Estimated by a model fitted to DFT

{"formula": "wurtzite GaN", "sg": "P6₃mc", "case": "Li–H defect pair (Liᵢ–Hᵢ)", "xc": "estimated HSE06", "pairing energy for Hᵢ⁺¹ + Liᵢ⁺¹ ⇌ (Hᵢ-Liᵢ)⁺² (> 0 is attractive) [eV]": -0.23}
{"formula": "diamond cubic Si", "sg": "Fd-3m", "case": "Ag on Si's site next to interstitial Na", "xc": "ML-estimated HSE06", "remark": "shallow levels aren't counted", "trap level E_t − E_v (+1/0) [eV]": 0.37}